In0.1875Al0.75Ga0.0625As0.1875P0.8125/AlAs1−xPx (x = 0.6875) heterojunction, coherently strained to (001)-oriented GaAs by ML-HSE06 + spin-orbit coupling (remark: this method failed a lab check) => barrier height for holes going from In0.1875Al0.75Ga0.0625As0.1875P0.8125 to AlAs0.3125P0.6875 0.0 eV
sodium cyanide [Pmmn], (101) surface plane, from the bulk band edges by ML-HSE06 hybrid DFT => valence band maximum below the vacuum level 7.8 eV
orthorhombic K2S3 (010)/tetragonal Ba3SiO5 (001) heterojunction, coincidence cell 3 by ML-r²SCAN+rVV10 with HSE06 band edges => barrier height for holes going from K2S3 to Ba3SiO5 -0.3 eV
hafnium silicide (Hf3Si) [Pm-3n], (111) surface plane by ML-DFT (PBEsol) => electron work function 3.6 eV
YIrBC [P4/nmm] by ML-r2SCAN meta-GGA => bulk elastic modulus 197 GPa
LuOsH5 [P2], H and Lu on each other's sites, charge: 0 by ML-r2SCAN meta-GGA => E_f (close antisite pair) 6.0 eV
amorphous boron oxynitride (N/(N+O) = 0.83) by ML-r2SCAN meta-GGA (remark: a learned potential made the glass) => low-frequency dielectric constant 5.7
Li3Nb2Zn8Ag3S16 [R3m] by ML-r²SCAN+rVV10 => bulk elastic modulus 60 GPa
Ni (001) deposited on TiSi (001) by ML-r²SCAN+rVV10 (remark: this method failed a lab check) => separation work 4.3 J/m2
Ti2GaZn3 [C2221], (131) surface by ML-r2SCAN meta-GGA => surface energy 1.7 J/m2
Hf(0001) on LiTaO3(11−20) (lithium niobate structure) by ML-r²SCAN+rVV10 with HSE06 band edges => n-SBH 0.8 eV
iron orthovanadate [P2/c], oxygen self-interstitial, under the most favorable growth conditions for the defect by ML-r²SCAN with HSE06 band edges (remark: further charges may be stable) => formation energy ΔEf with the Fermi level at the center of the bandgap 3.4 eV